About these data: all values are estimated by a machine-learned model of the named method and are neither calculated nor measured. Some random noise has been added.

Using surrogate HSE06, we find that the binding energy of the complex for neutral pair from neutral constituents (isolated defects minus complex) for a N-for-Si substitution paired with a C interstitial (N(Si)–Cᵢ) in zinc-blende SiGe (F-43m, alloy in an ordered configuration) is 2.93 eV.
Result for $\mathrm{Pd_{Al}}$-$\mathrm{Fe_{i}}$ in wurtzite aluminium nitride, surrogate HSE06 level, association energy (positive means attraction) for neutral defects: 2.5 eV.
The surrogate HSE06 functional places the Eb (energy cost of separating the pair) for neutral pair from neutral constituents for cobalt replacing titanium next to sulfur in an interstitial position (Co_Ti–Sᵢ) in antiferrodistortive strontium titanate at about 1.5 eV.
The surrogate HSE06 prediction for the Eb (neutral defects, > 0 is attractive) of a defect pair of substitutional hydrogen on the fluorine site and tungsten in an interstitial position in fluorite calcium difluoride is about 3.96 eV.
The surrogate r2SCAN prediction for the segregation energy per dopant atom of the S_i defect at the junction of TaB2 and SiGe(110) (remark: an idealized interface) is about -3.7 eV.
When the B interstitial in the interfacial region of YGa6/Si(001) (remark: an idealized interface) is treated with surrogate r2SCAN, the interface segregation energy (lowest-energy interface site minus semiconductor bulk site) is about -3.9 eV.
Density functional theory with surrogate HSE06 puts the association energy (isolated defects minus complex) for neutral defects for Sb on S's site next to interstitial S in zinc-blende ZnS (F-43m) at 0.5 eV.
Note on TiAl(101) on HfO2(-111) (baddeleyite type) with 3.8e14 atoms/cm² of H where the two meet (remark: this method failed a lab check: a work of adhesion's change between two substrates): interfacial work of separation (both surfaces relaxed, impurity retained by the one that binds it more strongly) with surrogate r2SCAN+rVV10 is 1.17 J/m2.
